Output of a DFT surrogate for known or invented materials (not calculations)

Calculations on NiAl(110) on Mo-ended MoC(0001) (tungsten carbide structure) with ML-r²SCAN+rVV10 (remark: this method failed a lab check) yield a work of separation W$_{sep}$ of 4.1 J m-2. Calculations on Os(0001) on Sr2TiO4(001) (K2NiF4 structure) with ML-r²SCAN+rVV10 (remark: this method failed a lab check) yield a work of separation W$_{sep}$ of 1.0 J m-2. With ML-r²SCAN+rVV10, we obtain for the Pd (001)–Ni$_{2}$Si (101) interface (remark: this method failed a lab check) a work of separation W$_{sep}$ of 4.0 J m-2. Calculations on the Nb (110)–Li-ended LiAlO$_{2}$ (101) interface with ML-r²SCAN+rVV10 (remark: this method failed a lab check) yield a work of separation W$_{sep}$ of 1.2 J m-2. With ML-r²SCAN+rVV10, we obtain for the Ni (111)–SrMoO$_{3}$ (110) interface (remark: this method failed a lab check) a work of separation W$_{sep}$ of 2.1 J m-2. With ML-r²SCAN+rVV10, we obtain for the Ce (001)–LaScO$_{3}$ (010) interface (remark: this method failed a lab check) a work of separation W$_{sep}$ of 2.1 J m-2. Calculations on Sb(0001) on Ta2O5(110) (B-type pentoxide structure) with ML-r²SCAN+rVV10 (remark: this method failed a lab check) yield a work of separation W$_{sep}$ of 0.4 J m-2. With ML-r²SCAN+rVV10, we obtain for the Rh (111)–Sr-ended SrVO$_{3}$ (001) interface (remark: this method failed a lab check) a work of separation W$_{sep}$ of 1.3 J m-2. With ML-r²SCAN+rVV10, we obtain for the Ni (111)–B-ended W$_{2}$B (001) interface (remark: this method failed a lab check) a work of separation W$_{sep}$ of 4.7 J m-2. Calculations on the Al$_{3}$Sc (111)–SrHfO$_{3}$ (001) interface with ML-r²SCAN+rVV10 (remark: this method failed a lab check) yield a work of separation W$_{sep}$ of 1.4 J m-2. Calculations on the Pb (001)–Ta$_{2}$Si (101) interface with ML-r²SCAN+rVV10 (remark: this method failed a lab check) yield a work of separation W$_{sep}$ of 2.0 J m-2. With ML-r²SCAN+rVV10, we obtain for the Nb (110)–LiTaO$_{3}$ (10−10) interface (remark: this method failed a lab check) a work of separation W$_{sep}$ of 2.0 J m-2. With ML-r²SCAN+rVV10, we obtain for Rh(001) on BaO-ended BaTiO3(001) (cubic perovskite structure) (remark: this method failed a lab check) a work of separation W$_{sep}$ of 1.0 J m-2. Calculations on the Pt (001)–WO$_{3}$ (−101) interface with ML-r²SCAN+rVV10 (remark: this method failed a lab check) yield a work of separation W$_{sep}$ of 0.6 J m-2. Calculations on the Au (111)–TiC (001) interface with ML-r²SCAN+rVV10 (remark: this method failed a lab check) yield a work of separation W$_{sep}$ of 1.8 J m-2. Calculations on the Ce (001)–tetragonal zirconia-type ZrO$_{2}$ (101) interface with ML-r²SCAN+rVV10 (remark: this method failed a lab check) yield a work of separation W$_{sep}$ of 1.8 J m-2. With ML-r²SCAN+rVV10, we obtain for the Pb (111)–Si-ended RuSi (111) interface (remark: this method failed a lab check) a work of separation W$_{sep}$ of 1.5 J m-2. Calculations on the Ba (110)–YF$_{3}$ (010) interface with ML-r²SCAN+rVV10 (remark: this method failed a lab check) yield a work of separation W$_{sep}$ of 0.5 J m-2. With ML-r²SCAN+rVV10, we obtain for Sc(0001) on Ga-ended Ti2GaC(0001) (211 MAX structure) (remark: this method failed a lab check) a work of separation W$_{sep}$ of 3.4 J m-2. With ML-r²SCAN+rVV10, we obtain for the Sb (0001)–baddeleyite-type ZrO$_{2}$ (111) interface (remark: this method failed a lab check) a work of separation W$_{sep}$ of 0.3 J m-2. With ML-r²SCAN+rVV10, we obtain for Ni(001) on CaWO4(112) (scheelite structure) (remark: this method failed a lab check) a work of separation W$_{sep}$ of 1.0 J m-2. With ML-r²SCAN+rVV10, we obtain for the Ga (010)–HfSiO$_{4}$ (100) interface (remark: this method failed a lab check) a work of separation W$_{sep}$ of 0.7 J m-2. With ML-r²SCAN+rVV10, we obtain for the W (110)–SnO (001) interface (remark: this method failed a lab check) a work of separation W$_{sep}$ of 1.9 J m-2. Calculations on the Cu (111)–Ti-ended CaTiO$_{3}$ (010) interface with ML-r²SCAN+rVV10 (remark: this method failed a lab check) yield a work of separation W$_{sep}$ of 1.1 J m-2. Calculations on the Cr (110)–Ta-ended TaB$_{2}$ (0001) interface with ML-r²SCAN+rVV10 (remark: this method failed a lab check) yield a work of separation W$_{sep}$ of 5.0 J m-2. With ML-r²SCAN+rVV10, we obtain for the Pd (111)–TiC (001) interface (remark: this method failed a lab check) a work of separation W$_{sep}$ of 3.2 J m-2. With ML-r²SCAN+rVV10, we obtain for Ir(111) on Si-ended CoSi(111) (FeSi structure) (remark: this method failed a lab check) a work of separation W$_{sep}$ of 4.1 J m-2. With ML-r²SCAN+rVV10, we obtain for the Re (0001)–Nb-ended NbB$_{2}$ (0001) interface (remark: this method failed a lab check) a work of separation W$_{sep}$ of 5.8 J m-2. With ML-r²SCAN+rVV10, we obtain for Pd(111) on MgF2(101) (rutile structure) (remark: this method failed a lab check) a work of separation W$_{sep}$ of 0.6 J m-2. With ML-r²SCAN+rVV10, we obtain for the Pd (111)–Ta$_{2}$C (0001) interface (remark: this method failed a lab check) a work of separation W$_{sep}$ of 5.6 J m-2. With ML-r²SCAN+rVV10, we obtain for the Cu$_{3}$Au (111)–NaCl (110) interface (remark: this method failed a lab check) a work of separation W$_{sep}$ of 0.5 J m-2. Calculations on the NiAl (110)–TiSi (110) interface with ML-r²SCAN+rVV10 (remark: this method failed a lab check) yield a work of separation W$_{sep}$ of 2.7 J m-2.